# Approximate values from a learned model for materials that may not exist (not simulated directly)

* trigonal InCdCsBr6 (space group P312, trigonal): ML-HSE06 hybrid DFT estimated band gap 4.00 eV
* Hg3V2O6 (space group P-1): ML-HSEsol estimated band gap 1.90 eV